These notes report only estimates from a machine-learned model of what the named methods would give, not calculations or measurements. Some random noise has been added.

Based on ML-predicted r2SCAN+rVV10, the relaxed separation work (lower of the values for leaving the impurity on the film or on the substrate) for the platinum(111)/hafnium oxide (-111) (baddeleyite type) interface after the addition of 1.0e15 magnesium atoms per square centimetre (remark: this method failed a lab check: a work of adhesion's change between two substrates) is estimated at 1.5 J/m2.
Going by ML-predicted r2SCAN, the segregation energy (negative when the best interface site is more stable than a site inside the semiconductor) for substitutional bismuth on the Si site at the plane of contact between amorphous Mg0.8Al0.2O1.1 and silicon(001) (remark: an idealized interface; a learned potential made the glass) should be about -0.48 eV.
The interfacial work of separation (both surfaces relaxed, impurity retained by the one that binds it more strongly) that ML-predicted r2SCAN assigns to iridium(111) on fluorite-structured strontium fluoride (110) with an amount of boron equivalent to 1/2 ML between them (remark: not checked against measurements) is 1.3 J/m2.
Within the ML-predicted HSE06 approximation, the E_b (neutral defects, isolated defects minus complex) for the Mg-S pair (Mg_Ge–S_i) in zinc-blende Si0.5Ge0.5 (F-43m, alloy in an ordered configuration) takes the value 2.00 eV.
Note that the ML-predicted HSE06 E_bind (neutral defects, positive = bound) for a pair made of a substitutional As atom and a substitutional Sn atom (As_Ge–Sn_Ge) in Ge (germanium) is 0.6 eV.
For a single zinc interstitial at the Pt3Sn/germanium(001) interface (remark: an idealized interface), the dopant segregation energy (positive if the dopant prefers the semiconductor interior to every interface site) at the ML-predicted r2SCAN level of theory is -2.9 eV.
ML-predicted r2SCAN puts the impurity-modified work of separation for an overlayer of iron(110) on Pt-terminated delafossite-structured PtCoO2(0001) with 8.8e14 atoms/cm² of sulfur at the buried interface (remark: not checked against measurements) at 2.6 J/m2.
For Ti at an interstitial site neighboring a substitutional Sc atom in Si-I, the Eb for neutral defects (> 0 is attractive) at the ML-predicted HSE06 level of theory is 1.8 eV.
Based on ML-predicted r2SCAN, the relaxed interfacial work of separation for an interface holding boron at a coverage of 1/3 ML between tungsten(110) and rhombohedral trifluoride-structured aluminum fluoride (01-12) (remark: not checked against measurements) is estimated at 0.3 J/m2.
For a system consisting of indium oxide (0001) (corundum type) coated with ruthenium(0001), with 11.5 atoms of fluorine per square nanometre at the boundary (remark: not checked against measurements), the ML-predicted r2SCAN relaxed separation work is about 0.47 J/m2.
Note on sulfur on a host lattice site at the interface between tungsten disilicide (MoSi2 type) and silicon(001) (remark: an idealized interface): segregation energy (final minus initial energy as the dopant leaves the semiconductor interior for the best interface site) with ML-predicted r2SCAN is -2.3 eV.
Applied to an interface holding 1.2e15 chromium atoms per square centimetre between titanium nitride (001) and rock salt-structured hafnium carbide (001) (remark: not checked against measurements), ML-predicted r2SCAN gives the relaxed adhesion energy (work per area to split the interface, minimized over which surface keeps the impurity) as 2.7 J/m2.
